RbFrO2 [C2/c, no. 15] | ML-HSE06 hybrid DFT | electronic polarizability αe: 9.7 Å³ per formula unit
VEuSrO2Br2 [I4mm, no. 107] | ML-r2SCAN+U and HSE06 | electronic polarizability αe: 16.4 Å³ per formula unit